Estimates, from a fitted model

Each compound, then its ML-estimated lattice constant c [nm]
Sr₃CsTaO₆ (R3̄c) = 1.716
TmAsS4 (I41/amd) = 0.925
Ba₅Er₂TiAl₂O₁₃ (P6₃/mmc) = 1.259
CdO2 (R3m) = 0.851
Ca2YB3O8 (P4/mmm) = 0.758
Ho26Ru8Sn9 (P4/mbm) = 0.671
CeNiAl₄Si₂ (P4/mmm) = 1.132
Yb₃AlFeO₇ (P6₃) = 0.705
RbPbGaF6 (P-31c) = 0.864
RbNi₂S₂ (I4/mmm) = 1.380
Y₀.₀₈Ca₀.₉₂CdSi (P6̄2m) = 0.563
CuGa₀.₃In₀.₇Te₂ (I4̄2d) = 1.277
Nb₃RhSe₅.₅₂O₀.₄₈ (P6₃22) = 1.280
HgRb₂ (P6₃/mmc) = 1.092
Y₃Fe₃B₂Ir₁₀ (P6/mmm) = 0.4410
HoFe₁₀.₄₁Mo₁.₅₉ (I4/mmm) = 0.530
SrSmCuSbO₅ (P4bm) = 0.977
TbNi₄B₆Rh₉ (P4₂/nmc) = 0.567
ZrN4O12 (P4/n) = 0.752
DySb₆V₆ (P6/mmm) = 0.656
Ho2Ga (I4/mcm) = 0.617
CuSiS₃ (R3̄) = 1.562
KCa₃Os₂O₉ (P6₃/mmc) = 1.220
Li5Ge3 (P63/mcm) = 0.891
Ti₂VS (P6₃/mmc) = 0.857
TiMn₀.₁₅Ir₂.₈₅B₂ (P6̄2m) = 0.2984
K₆MnO₄ (P6₃mc) = 0.796
Ca₀.₄La₀.₆NiB₀.₉₇N₀.₉₄ (P4/nmm) = 0.993
CuMnF6 (R-3) = 1.302
NaAgNiF₆ (P3̄1c) = 1.014
Rh₁.₁₅₉Co₀.₀₆₁Te₂ (P3̄m1) = 0.761
Ti₀.₄₂Zr₀.₅₈Te₂ (P3̄m1) = 0.804